Surrogate-model predictions

crystal, method, remark, work of separation [J/m²]
Pm-3m AuZn(110) on Pnnm OsAs2(010), ML-predicted r2SCAN+rVV10, this method failed a lab check: work of separation, 1.7
Pm-3m SmRh(100) on Fm-3m ZrO2(110), ML-predicted r2SCAN+rVV10, this method failed a lab check: work of separation, 2.41
C2/m TiO(20-1) on I-42m Cu2CdSiTe4(001), ML-predicted r2SCAN+rVV10, this method failed a lab check: work of separation, 1.52
Ta3AlC2(0001) (P6_3/mmc) with a Ni3Si(111) (Pm-3m) overlayer, ML-predicted r2SCAN+rVV10, -, 5.13
SiC2N4(100) (Pn-3m) with a Ba2HfS4(001) (I4/mmm) overlayer, ML-predicted r2SCAN+rVV10, -, 0.53
HfO2(110) (Pca2_1) with an ErMg(110) (Pm-3m) overlayer, ML-predicted r2SCAN+rVV10, this method failed a lab check: work of separation, 2.7
MgO(100) (Fm-3m) with a BaB2O4(11-20) (R3c) overlayer, ML-predicted r2SCAN+rVV10, -, 0.76
La2O3(0001) (P-3m1) with a TiO2(101) (I4_1/amd) overlayer, ML-predicted r2SCAN+rVV10, -, 1.66
TiRu(110) (Pm-3m) with a PtIn2(110) (Fm-3m) overlayer, ML-predicted r2SCAN+rVV10, -, 3.75
RbCl(100) (Fm-3m) with a Cu(100) (Fm-3m) overlayer, ML-predicted r2SCAN+rVV10, this method failed a lab check: work of separation, 0.36
HfRu(100) (Pm-3m) with a Ti9Se2(010) (Pbam) overlayer, ML-predicted r2SCAN+rVV10, -, 3.7
Ba2ZrS4(001) (I4/mmm) with a PdGa(110) (P2_13) overlayer, ML-predicted r2SCAN+rVV10, this method failed a lab check: work of separation, 0.99
AgMg(110) on RuO2(110), ML-predicted r2SCAN+rVV10, "this method has passed no lab check, and failed one on pairs that react", 2.69
BeTe(110) (F-43m) with a NaLuS2(10-14) (R-3m) overlayer, ML-predicted r2SCAN+rVV10, -, 0.47
P4132 Mo3Al2C(110) on P63/mmc Tc(10-11), ML-predicted r2SCAN+rVV10, -, 4.73
ZnPtF6(01-12) (R-3) with a Mo5Si3(101) (I4/mcm) overlayer, ML-predicted r2SCAN+rVV10, this method failed a lab check: work of separation, 3.1
P6/mmm ZrB2(0001) on F-43m BP(111)B, ML-predicted r2SCAN+rVV10, this method failed a lab check: work of separation, 4.1
P4/mbm Nb3B2(100) on C2 Ni5Ge3(100), ML-predicted r2SCAN+rVV10, -, 4.42
I4/mmm TiGa3(101) on I4/mmm NbGa3(001), ML-predicted r2SCAN+rVV10, -, 2.74
Pm-3m MgPd(111) on Fm-3m NaI(100), ML-predicted r2SCAN+rVV10, this method failed a lab check: work of separation, 0.65
CaWO4(112) (I4_1/a) with a Ti9Se2(100) (Pbam) overlayer, ML-predicted r2SCAN+rVV10, this method failed a lab check: work of separation, 2.15
Cu(111) on PtSi(111) (MnP structure), ML-predicted r2SCAN+rVV10, "this method has passed no lab check, and failed one on pairs that react", 2.74
Mo2GaC(10-12) (P6_3/mmc) with a SrNb4O6(001) (P4/mmm) overlayer, ML-predicted r2SCAN+rVV10, -, 1.67
TiO2(101) (I4_1/amd) with a Bi2Ir2O7(110) (Fd-3m) overlayer, ML-predicted r2SCAN+rVV10, this method failed a lab check: work of separation, 1.41